{"compound": "orthorhombic PtGaSi2", "space_group": "Cmcm, orthorhombic", "method": "ML-r2SCAN", "elastic constant (C12) [GPa]": 99}
{"compound": "monoclinic Sr2Co2Zn3", "space_group": "C2/m, monoclinic", "method": "ML-r2SCAN", "elastic constant (C12) [GPa]": 33}
{"compound": "monoclinic Y3Nb4Co5Si2Pd", "space_group": "Pm, monoclinic", "method": "ML-r2SCAN", "elastic constant (C12) [GPa]": 98}
{"compound": "CeBiO3", "space_group": "P21/m", "method": "ML-r²SCAN+U", "elastic constant (C12) [GPa]": 53}
{"compound": "monoclinic Y4SbAsS2", "space_group": "P2/m, monoclinic", "method": "ML-r²SCAN+rVV10", "elastic constant (C12) [GPa]": 42}
{"compound": "orthorhombic Mg8Ir2Pt", "space_group": "Immm, orthorhombic", "method": "ML-r2SCAN", "elastic constant (C12) [GPa]": 65}
{"compound": "Y7Zn2InCo15Cu2", "space_group": "C2", "method": "ML-r2SCAN", "elastic constant (C12) [GPa]": 88}
{"compound": "monoclinic CuAgMg", "space_group": "C2/m, monoclinic", "method": "ML-r2SCAN", "elastic constant (C12) [GPa]": 79}
{"compound": "orthorhombic Ba2RuRhGa6", "space_group": "Immm, orthorhombic", "method": "ML-r2SCAN", "elastic constant (C12) [GPa]": 31}
{"compound": "trigonal LaYTiO6", "space_group": "P312, trigonal", "method": "ML-r2SCAN", "elastic constant (C12) [GPa]": 131}
{"compound": "hexagonal Pr5As2CBrO12", "space_group": "P-6m2, hexagonal", "method": "ML-r2SCAN", "elastic constant (C12) [GPa]": 74}
{"compound": "rhombohedral Pd3Ga2Se2", "space_group": "R-3m, rhombohedral", "method": "ML-r2SCAN", "elastic constant (C12) [GPa]": 66}